Machine-learning estimates, not calculations

Within estimated r2SCAN+rVV10, cubic carbon(100) deposited on trigonal hafnium disulfide (0001) is found to have a work of interfacial separation of 1.4 J m⁻².

β-Ta2N(10-10) deposited on rhombohedral barium hexafluorostannate (01-12) was studied in estimated r2SCAN+rVV10 (remark: this method failed a lab check: work of separation), where its work of interfacial separation equals 1.8 J m⁻².

ditantalum boride (101) covered by zinc(0001) was studied in estimated r2SCAN+rVV10 (remark: this method has passed no lab check, and failed one on pairs that react), where its work of separation (WoS) equals 3.2 J m⁻².

Within estimated r2SCAN+rVV10, N-ended tungsten carbide-type tantalum nitride (10−12) covered by gallium(010) (remark: this method has passed no lab check, and failed one on pairs that react) is found to have a work of separation (WoS) of 1.8 J m⁻².

Within estimated r2SCAN+rVV10, I41md NbP(001) on P6/mmm LaZn5(10-10) is found to have a work of interfacial separation of 3.3 J m⁻².

P4/mmm FeNi(001) on Pnna GeAsSe(001) was studied in estimated r2SCAN+rVV10 (remark: this method failed a lab check: work of separation), where its work of interfacial separation equals 1.6 J m⁻².

MoSi-ended trimolybdenum silicide (001) covered by lanthanum(001) was studied in estimated r2SCAN+rVV10 (remark: this method has passed no lab check, and failed one on pairs that react), where its work of separation (WoS) equals 2.9 J m⁻².

Within estimated r2SCAN+rVV10, P21/c Sr2B2O5(001) on R-3c LaAlO3(11-20) is found to have a work of interfacial separation of 1.3 J m⁻².

Within estimated r2SCAN+rVV10, cubic scandium trialuminide (110) deposited on monoclinic Ti8Se3(20-1) is found to have a work of interfacial separation of 3.3 J m⁻².

Within estimated r2SCAN+rVV10, double perovskite tricalcium tungstate (001) deposited on cubic zinc sulfide (110) is found to have a work of interfacial separation of 1.2 J m⁻².

Within estimated r2SCAN+rVV10, R-3m CaCN2(01-12) on Pm-3m CsAu(110) is found to have a work of interfacial separation of 0.4 J m⁻².

Within estimated r2SCAN+rVV10, antiperovskite Ti3AlC(100) deposited on orthorhombic antimony selenide (100) (remark: this method failed a lab check: work of separation) is found to have a work of interfacial separation of 2.1 J m⁻².

Within estimated r2SCAN+rVV10, tetragonal platinum(II) sulfide (100) deposited on β-PbF2(111) is found to have a work of interfacial separation of 0.7 J m⁻².

Within estimated r2SCAN+rVV10, tetragonal scandium phosphate (100) deposited on cubic potassium hexachloropalladate(IV) (111) is found to have a work of interfacial separation of 0.5 J m⁻².

orthorhombic Pt2Ge3(201) deposited on cubic FeNi3(100) was studied in estimated r2SCAN+rVV10, where its work of interfacial separation equals 3.6 J m⁻².

Within estimated r2SCAN+rVV10, B27-TiB(210) deposited on L12 NbIr3(100) is found to have a work of interfacial separation of 5.1 J m⁻².